Predictions of a model fitted to DFT.

compound  symmetry  case  method  energy to exchange two nearby atoms [eV]
scheelite-type ZnCaF4  -  Ca_Zn + Zn_Ca antisite pair, charge: 0  ML-r2SCAN  0.88
Ti6ZnN4  P6_3/mmc  Zn_Ti + Ti_Zn antisite pair, charge: 0  ML-r2SCAN  3.21
RhIr3Ra2Ba6O18  P-3m1  Ir_Ba + Ba_Ir antisite pair, charge: 0  ML-r2SCAN  4.51
Au3Mg  Pm-3m  Au_Mg + Mg_Au antisite pair, charge: 0  ML-r2SCAN  0.92
Ni2TbSb2  P4/nmm  Ni_Sb + Sb_Ni antisite pair, charge: 0  ML-r2SCAN  2.64
Be12Sc  I4/mmm  Be_Sc + Sc_Be antisite pair, charge: 0  ML-r2SCAN  4.47
Pd3Mn  I4/mmm  Mn_Pd + Pd_Mn antisite pair, charge: 0  ML-r2SCAN  0.23
Ca4AsPSe  Fd-3m  P_Se + Se_P antisite pair, charge: 0  ML-r2SCAN+rVV10  0.34
Rh2DySi2  I4/mmm  Rh_Si + Si_Rh antisite pair, charge: 0  ML-r2SCAN  2.95
CaTiO3  Pnma  Ti and Ca on each other's sites, charge: 0  ML-r2SCAN  3.02
Zr3Ag5TeRuSe8O5  P4/mmm  Ru and Zr on each other's sites, charge: 0  ML-r2SCAN  2.15
WSi3S8  P-6m2  Si_W + W_Si antisite pair, charge: 0  ML-r2SCAN+rVV10  2.40
AlPt  P2_13  Al_Pt + Pt_Al antisite pair, charge: 0  ML-r2SCAN  3.25
Pt5Sc3  Ibam  Pt_Sc + Sc_Pt antisite pair, charge: 0  ML-r2SCAN  2.25
RuCsSe2  C2/c  Cs_Ru + Ru_Cs antisite pair, charge: 0  ML-r2SCAN  4.19
Re2Mo10ThPbSe4S12  P-1  Mo_Th + Th_Mo antisite pair, charge: 0  ML-r2SCAN+rVV10  3.60
RuP3  Im-3  Ru_P + P_Ru antisite pair, charge: 0  ML-r2SCAN  4.05
V3S2  Aem2  S and V on each other's sites, charge: 0  ML-r2SCAN  4.36
ZnNiFe4O8  R3m  Ni and Fe on each other's sites, charge: 0  ML-r2SCAN+U  -0.07
Ti3InN3  P4/mmm  In_Ti + Ti_In antisite pair, charge: 0  ML-r2SCAN  2.95
W3KTe3  Pnma  K_W + W_K antisite pair, charge: 0  ML-r2SCAN  5.19
SnNa4Te4  R3  Sn_Na + Na_Sn antisite pair, charge: 0  ML-r2SCAN+rVV10  1.30
Au3LaC3  R-3m  La_Au + Au_La antisite pair, charge: 0  ML-r2SCAN  3.59
Na3P  P63/mmc  P and Na on each other's sites, charge: 0  ML-r2SCAN  2.78